These calculated values have been blurred a little, so none is exact

Calculations on the +4 state of diffusing Zr interstitials in β-Ga2O3 with approximate r2SCAN (remark: In r2SCAN a form with the displaced host atom further from the guest, or the host further rearranged, lies up to 0.2 eV below the lowest compact form) yield an energy barrier for diffusion (excluding formation) (along [0 1 0]) of 1.67 eV.
With approximate HSE06, we obtain for a B_Al substitution next to a vacant N site in wurtzite AlN (P63mc) (remark: B_Al–v_N can rearrange into a lower defect) a thermodynamic charge transition level (+1/0) from the valence band of 4.95 eV.
With approximate HSE06, we obtain for carbon on the gallium site paired with interstitial fluorine in wurtzite GaN (P63mc) (remark: C_Ga–F_i can rearrange into a lower defect) a ε(+1/0) referenced to the valence band edge of 0.41 eV.
Calculations on one W atom in place of a host Mo atom directly beside a vacancy left by a missing Mo atom in bulk 2H-MoS2 with approximate HSE06 yield a binding energy associated with W_Mo(0) + v_Mo(-2) → W_Mo–v_Mo(-2) of -0.05 eV.
With approximate HSE06, we obtain for Ba on Hf's site next to Y on Hf's site in monoclinic HfO2 an equilibrium binding energy at mid-gap of -0.15 eV.
Calculations on aluminum substituting for titanium paired with lanthanum replacing a strontium atom in antiferrodistortive SrTiO3 with approximate HSE06 (remark: sensitive to the host's soft mode; the perfect host can distort, which the reference lacks) yield a binding energy of the complex formed via Al_Ti(-1) + La_Sr(+1) → Al_Ti–La_Sr(0) of -0.34 eV.
With approximate HSE06, we obtain for Hf atom at an interstitial site with charge +2 in θ-Al2O3 (remark: r2SCAN's barrier changed by +0.30 eV from the smaller supercell to the larger, so it may not be converged in the cell's size) a rate-limiting migration barrier (along [0 1 0]) of 2.91 eV.
Calculations on the nearest-neighbour pair of the Pt_Si substitutional defect and the F_i defect in diamond cubic Si (Fd-3m) with approximate HSE06 (remark: at or just beyond a band edge in HSE06) yield a transition level for -1/-2 relative to the VBM of 1.12 eV.